These calculated values have been blurred a little, so none is exact

| formula | space group | system | theory | remark | result |
|---|---|---|---|---|---|
| wurtzite GaN | P63mc, No. 186 | F–Mn defect pair (F_i–Mn_Ga) | approximate hybrid DFT (HSE06) | Mn_Ga–F_i can rearrange into a lower defect; F_i can rearrange into a lower defect | binding energy (positive if they attract) (Mn_Ga(-1) + F_i(-1) → Mn_Ga–F_i(-2)) 0 eV |
| β-Si3N4 | P63/m | P on Si's site next to interstitial O | approximate hybrid DFT (HSE06) | - | transition level above valence band (+1/0) 1.32 eV |